Output of a DFT surrogate for real and hypothetical materials (not simulated directly).

ML-HSE06 hybrid DFT run on ZnGaAsS [R3m], Li on Zn's site (remark: further charges may be stable) finished: charge-state transition level (-/0) under the CBM = 1.9 eV